Estimated by a model fitted to DFT

Nb4O5(100) [P4_2/nmc]/In(110) [I4/mmm] by ML-r2SCAN+rVV10 => work of separation 2.04 J/m²
Ga(010) coating on Mo-terminated Mo3Si(110) by ML-r2SCAN+rVV10 (remark: this method has passed no lab check, and failed one on pairs that react) => work of separation 4.3 J/m²
Ca(001) coating on PbWO4(001) by ML-r2SCAN+rVV10 (remark: this method failed a lab check: a work of adhesion's change between two substrates) => work of separation 1.47 J/m²
Cmcm BaZnOS(110) on F-43m CdTe(110) by ML-r2SCAN+rVV10 => work of separation 0.86 J/m²